A machine-learned model estimated all of the following values to approximate the stated functional; they are not calculations or measurements. Some random noise has been added.

Modelling the Hf3Si2/Si(001) heterointerface hosting one Zn atom in an interstitial position (remark: an idealized interface) with surrogate r2SCAN, one finds that the bulk-to-interface segregation energy is -1.2 eV.
Note on one Se atom in place of a host Si atom at the Er (hcp)/Si(110) interface (remark: an idealized interface): dopant segregation energy with surrogate r2SCAN is about -2.40 eV.
The entry for interstitial Au where ScIn3 (relaxed from COD 1539387) meets Si(001) (remark: an idealized interface) records the surrogate r2SCAN segregation energy per atom (most stable interface position minus a position inside the semiconductor) as about -2.8 eV.
In surrogate r2SCAN, the interface segregation energy (lowest-energy interface site minus semiconductor bulk site) associated with P on the Si sublattice at the plane of contact between RuO2 (rutile type) and Si(110) (remark: an idealized interface) is -0.6 eV.
What does surrogate r2SCAN give for the bulk-to-interface segregation energy of an interstitial S atom where ScNiSi meets Si(111) (remark: an idealized interface)? about -1.4 eV.
The surrogate r2SCAN prediction for the dopant segregation energy (positive if the dopant prefers the semiconductor interior to every interface site) of one Na atom in an interstitial position at the interface that Si(111) forms with Pd5B2 (remark: an idealized interface) is -2.48 eV.
In the surrogate r2SCAN description of the CoSi/SiGe(110) interface with B on a host lattice site (remark: an idealized interface), the bulk-to-interface segregation energy is -0.32 eV.
The value we adopt for the surrogate r2SCAN energy of segregation (dopant at the optimal interface site minus dopant in the semiconductor) of In occupying one Si site where Ir meets Si(110) (remark: an idealized interface) is -2.5 eV.
If surrogate r2SCAN is used for interstitial Hf at the boundary between Si(110) and a film of ZrSi (FeB type) (remark: an idealized interface), the resulting best-site segregation energy (interface minus semiconductor interior) is -2.11 eV.
